Learned estimates of DFT results for known or invented materials (not simulated directly):

ML-DFT-r2SCAN gives Sr6CdSn(LaO3)6 in R-3 (at 300 K) a lattice thermal diffusivity of 1.09 mm²/s.
ML-DFT-r2SCAN gives KMnSb in R3m a phonon free energy at 50 K of 21.3 meV/atom.
ML-r²SCAN+U gives Ra2Na4Al2VF18 in P21/m an electron effective mass for density of states calculations of 15.0 mₑ.
ML-DFT-HSE06 gives KLaO2 in P21/c an index of refraction (n) of 1.80.
ML-DFT-r2SCAN predicts that NiIn2Zn in I4/mmm has a d ln M/d ln V of 3.62.
ML-DFT-r2SCAN gives Ti2Pd8As in Immm a highest plasma frequency ω_p in any direction of 3.52 eV.
ML-r²SCAN shifted to the HSE06 gap gives BiHfSbO6 in P-31c an Abbe number of 24.1.
ML-DFT-r2SCAN predicts that Zr9GePo15 in P3m1 has an elastic modulus (E) of 41.9 GPa.